Estimated by a model fitted to DFT

Within ML-predicted HSE06 hybrid DFT, Al on C's site next to Be on C's site in 4H-SiC (space group P63mc) (remark: shallow levels aren't counted) is found to have an E_CBM - E(−/0) of 1.73 eV.
Within ML-HSE06 hybrid DFT, B on Si's site next to C on N's site in β-Si3N4 (space group P63/m) is found to have a binding energy Eb (B_Si (q = -1) + C_N (q = -1) ⇌ (B_Si–C_N) (q = -2), energy released on pairing) of -0.94 eV.
A pair made of a chlorine interstitial defect and a vanadium interstitial defect in hafnon (hafnium orthosilicate) was studied in ML-predicted HSE06 hybrid DFT (remark: shallow levels aren't counted), where its E_CBM - E(3−/2−) equals 0.11 eV.
A pair made of substitutional boron on the silicon site and substitutional calcium on the silicon site in α-quartz silicon dioxide was studied in ML-HSE06 hybrid DFT, where its binding energy Eb (B_Si (q = 0) + Ca_Si (q = +1) ⇌ (B_Si–Ca_Si) (q = +1), energy released on pairing) equals 2.09 eV.
Within ML-HSE06 hybrid DFT, a pair made of substitutional silver on the titanium site and substitutional iron on the titanium site in rutile titania (space group P42/mnm) is found to have a binding energy Eb (Ag_Ti (q = +1) + Fe_Ti (q = +1) ⇌ (Ag_Ti–Fe_Ti) (q = +2), energy released on pairing) of 0.22 eV.
A pair made of substitutional oxygen on the germanium site and a hydrogen interstitial defect in zinc blende Si0.5Ge0.5 (space group F-43m) (an ordered alloy) was studied in ML-estimated HSE06 hybrid DFT, where its binding energy Eb (neutral defects, energy released on pairing) equals 2.09 eV.
A pair made of substitutional tin on the aluminum site and a sodium interstitial defect in α-aluminum oxide was studied in surrogate HSE06 hybrid DFT, where its binding energy Eb (Sn_Al (q = -1) + Na_i (q = +1) ⇌ (Sn_Al–Na_i) (q = 0), energy released on pairing) equals 0.85 eV.
Within estimated HSE06 hybrid DFT, a pair made of substitutional silver and substitutional zinc in silicon (Si) is found to have a binding energy Eb (neutral defects, energy released on pairing) of 1.8 eV.
A pair made of substitutional scandium on the germanium site and substitutional silicon on the germanium site in rutile germania (space group P42/mnm) was studied in surrogate HSE06 hybrid DFT (remark: shallow levels aren't counted), where its E(0/+) - E_VBM equals 0.18 eV.
A pair made of substitutional manganese on the gallium site and the gallium vacancy in gallium(III) arsenide (GaAs) was studied in estimated HSE06 hybrid DFT (remark: shallow levels aren't counted), where its E(−/0) - E_VBM equals 0.28 eV.
Within surrogate HSE06 hybrid DFT, a pair made of substitutional indium on the zirconium site and a potassium interstitial defect in monoclinic ordered Hf0.5Zr0.5O2 (space group Pc) (an ordered alloy) (remark: shallow levels aren't counted) is found to have an E(0/+) - E_VBM of 0.5 eV.
Vacancy-mediated nitrogen diffusion on the silicon sublattice in orthorhombic titanium disilicide (TiSi2) (space group Fddd) (C54) was studied in ML-r2SCAN meta-GGA, where its migration barrier equals 1 eV.
Within ML-estimated r2SCAN meta-GGA, interstitial zirconium diffusion in tetragonal stannic oxide (SnO2) (space group P42/mnm) (rutile, +2 charge state) is found to have a migration barrier of 1.55 eV.
La on B's site next to interstitial O in BN (space group F-43m) was studied in surrogate HSE06 hybrid DFT, where its binding energy Eb (La_B (q = +1) + O_i (q = 0) ⇌ (La_B–O_i) (q = +1), energy released on pairing) equals 1.27 eV.
A pair made of substitutional aluminum on the molybdenum site and substitutional magnesium on the molybdenum site in molybdenite (molybdenum disulphide) (space group P63/mmc) was studied in ML-estimated HSE06 hybrid DFT, where its binding energy Eb (Al_Mo (q = -1) + Mg_Mo (q = -1) ⇌ (Al_Mo–Mg_Mo) (q = -2), energy released on pairing) equals 0.58 eV.
Within estimated HSE06 hybrid DFT, interstitial O next to interstitial Zn in InGaZnO4 (space group P2/m) (an ordered alloy) (remark: shallow levels aren't counted) is found to have an E(2+/3+) - E_VBM of 0.11 eV.